Surrogate-model predictions

We ran ML-HSE on the (K(i)–Ag(C)) defect complex in 4H-SiC (P6_3mc, hexagonal) (remark: shallow levels aren't counted) and found that its (2+/1+) CTL above the VBM is 0.45 eV.